Estimated by a model fitted to DFT

We ran ML-HSE06 on the phosphorus-titanium pair (P_{Si}–Ti_{C}) in 4H-SiC (remark: shallow levels aren't counted) and found that its (+/2+) CTL above the VBM is 0.33 eV.
We ran estimated HSE06 on interstitial Na next to interstitial Ni in HfO2 (Pca21) (remark: shallow levels aren't counted) and found that its (4+/5+) CTL below the CBM is 5.32 eV.